Rough figures, taken from calculations and perturbed at random

| formula | symmetry | system | theory | result |
|---|---|---|---|---|
| WS2 | - | diffusing Zn interstitials in the +2 charge state, bulk 2H | approximate r2SCAN | migration barrier (within the (0 0 1) plane) 0.81 eV |
| HfO2 | - | As on interstitial sites in charge state -1, monoclinic | approximate r2SCAN | activation energy for migration (within the (1 0 0) plane) 2.12 eV |
| Ag | Fm-3m | B interstitial, fcc | approximate r2SCAN | migration energy (in all three dimensions) 1.2 eV |